Calculated results with some random noise added

monoclinic ZrO2, N occupying one O site and a single Ca atom replacing Zr side by side
functional: approximate HSE06
remark: the host may rearrange around Ca_Zr–N_O(0); Ca_Zr–N_O(-1) has rearranged away from the named sites; the host may rearrange around Ca_Zr–N_O(-1)
0/-1 charge-state transition energy above the VBM: 2.6 eV

HfZrO4 (Pc), N on O's site next to Ta on Hf's site, an ordered alloy
functional: approximate HSE06
remark: some electrons of N_O–Ta_Hf(-4) may be the host's own
-2/-4 ionization level above the VBM: 5.68 eV

w-AlN, complex of the S_N substitutional defect and Ge substituting for Al at nearest-neighbour separation
functional: approximate HSE06
pair binding energy at total charge -2: 0.85 eV

monoclinic HfO2, La_Hf-F_i complex
functional: approximate HSE06
remark: F_i can rearrange into a lower defect
binding energy (positive if they attract) (La_Hf(-1) + F_i(-1) → La_Hf–F_i(-2)): 0.33 eV

zinc-blende GaP (F-43m), Ga vacancy directly beside Si on the Ga sublattice
functional: approximate HSE06
remark: Si_Ga–v_Ga can rearrange into a lower defect; v_Ga can rearrange into a lower defect
binding energy associated with Si_Ga(+1) + v_Ga(0) → Si_Ga–v_Ga(+1): 0.08 eV

B4 ZnO, complex of an Ag_Zn substitution and a missing Zn atom
functional: approximate HSE06
-2/-3 ionization level above the VBM: 2.77 eV

rock-salt MgO, Li substituting for Mg immediately neighbouring the Mg monovacancy
functional: approximate HSE06
ε(-1/-2) measured down from the conduction band edge: 4.92 eV

wurtzite GaN (P63mc), nearest-neighbor pair of a V_Ga vacancy and magnesium in place of one gallium atom
functional: approximate HSE06
remark: Mg_Ga–v_Ga(-4) may not be converged; Mg_Ga–v_Ga can rearrange into a lower defect
ε(-3/-4) above the valence band maximum: 2.82 eV

beta-SiC, B on C's site next to a vacancy of Si
functional: approximate HSE06
remark: B_C–v_Si(-1) can rearrange into a lower defect; v_Si can rearrange into a lower defect
complex binding energy for total charge -1: 1.81 eV

cubic Y2O3 (Ia-3), vacant yttrium site next to a hydrogen interstitial
functional: approximate HSE06
binding energy in the neutral charge state: 4.57 eV

garnet Y3Al5O12, interstitially diffusing Be in the +2 charge state
functional: approximate r2SCAN
hopping barrier for long-range diffusion (in all three dimensions): 0.76 eV

rutile (TiO2), nearest-neighbour pair of one Mg atom in place of a host Ti atom and one Nb atom in place of a host Ti atom
functional: approximate HSE06
remark: sensitive to the host's soft mode
binding energy for E_F pinned at mid-gap: 0.38 eV